{"formula": "O₂H₆NCl₂", "sg": "P1̄", "xc": "ML-r2SCAN+rVV10", "electron band mass [m₀]": 0.86}
{"formula": "UK₂Br₄Cl₂", "sg": "C2/m", "xc": "ML-r2SCAN+U+rVV10", "electron band mass [m₀]": 17.7}
{"formula": "CsGa3Br8", "sg": "C2/m", "xc": "ML-r2SCAN+rVV10", "electron band mass [m₀]": 1.30}
{"formula": "B₁₂IBr₃O₁₆", "sg": "R3", "xc": "ML-r2SCAN+rVV10", "electron band mass [m₀]": 1.36}
{"formula": "Tl₂Tm₃Pr₃O₁₂", "sg": "P6₃/mmc", "xc": "ML-DFT-r2SCAN", "electron band mass [m₀]": 0.51}
{"formula": "Na₃SeO₄F", "sg": "I4/mcm", "xc": "ML-DFT-r2SCAN", "electron band mass [m₀]": 0.57}
{"formula": "C₄H₆N₂O₄Ru", "sg": "P1̄", "xc": "ML-r2SCAN+rVV10", "electron band mass [m₀]": 6.4}
{"formula": "MoGa₂ScO₆", "sg": "C2/c", "xc": "ML-r2SCAN+U", "electron band mass [m₀]": 0.45}